Estimated by a model fitted to DFT

Compound, Functional, Work per unit area to separate the interface into two free surfaces [J m-2]
iridium oxide (101) [P4_2/mnm]/platinum(110) [Fm-3m] junction, ML-r2SCAN+rVV10, 2.55